K2 O7 Pd1 V2 (space group P4/mmm, No. 123) | ML-r2SCAN | electron effective mass m* 7.4 m0
DyTm2Tl9F18 (space group Cc) | ML-r2SCAN+rVV10 | electron effective mass m* 0.81 m0
Ag1 Au1 Ba1 S2 (space group Cmme, No. 67) | ML-r2SCAN | electron effective mass m* 0.44 m0
Hf4Ni3HO14 (space group Cm) | ML-r2SCAN+U | electron effective mass m* 3.8 m0